Estimates, from a fitted model

For each compound: ML-estimated low-frequency dielectric constant; ML-estimated shear modulus [GPa]; ML-estimated total thermal conductivity [W/mK]; ML-estimated band gap energy [eV]
Cs6Li2CaS4O17 is 7.3, 16.2, 0.92, 7.27
Sr2MgSi2S7 is 9.0, 22.2, 1.19, 4.04
LiBr0.9Cl0.1 is 13.0, 16.5, 1.27, 7.32
Ga1.91Cr0.09O3 is 11.6, 79, 7.9, 4.44
ZnMo0.1W0.9O4 is 16.0, 51, 2.51, 3.49
KYbO2 is 13.1, 49.0, 4.29, 4.47
ErCa4Bi3O10 is 20.2, 35.2, 1.32, 3.37
MoSeO6 is 12.2, 25.6, 3.51, 3.01
orthorhombic CoCrWO6 (P21212) is 17.4, 68, 3.33, 1.89
CdC5H5S6 is 5.3, 5.9, 1.92, 3.03
K7Co6NO11 is 7.8, 17.3, 2.24, 1.89
MnV(SeO4)2 is 14.7, 32.3, 1.82, 2.20
Ca4ErFe3O10 is 19.6, 58, 3.84, 2.20
ErTiVO6 is 17.5, 56, 3.06, 2.85
Al2Cr2Ga2PbS10 is 14.4, 28.6, 1.10, 1.85
SrNbPO2 is 37.3, 61, 3.54, 1.11